The following values are all machine-learning estimates of the named functional's results, rather than calculations or measurements. Some random noise has been added.

Applied to an interface holding 6.5e14 atoms/cm² of Al between Pt (111) and ZrO2 (001) (baddeleyite structure) (remark: not checked against measurements), estimated DFT (r2SCAN) gives the relaxed work of separation (cost per unit area of detaching the film, with the impurity on the more favourable face) as 1.7 J m-2.
For an aluminum–sodium defect pair (Al_Ge–Na_i) in zinc-blende GeSi (ordered mixed crystal), the association energy for neutral defects (energy cost of separating the pair) at the estimated hybrid DFT (HSE06) level of theory is 1.6 eV.
We consider Ta at an interstitial site at the interface between Ir2Si and Ge (111) (remark: an idealized interface), for which the estimated DFT (r2SCAN) segregation energy per dopant atom is -3.6 eV.
If you need the relaxed separation energy per unit area for Pb (111) on Ti-terminated Ti5Si3 (10-11) (Mn5Si3 type) with F at a dose of 4.9e14 cm^-2 where the two meet (remark: not checked against measurements), estimated DFT (r2SCAN) gives 0.7 J m-2.
The estimated r²SCAN+rVV10 number for the interfacial work of separation of La (111) deposited over 9.7 atoms of H per square nanometre on Ti2N (101) (anti-rutile type) (remark: this method has passed no lab check, and failed one on pairs that react) is about 2.09 J m-2.
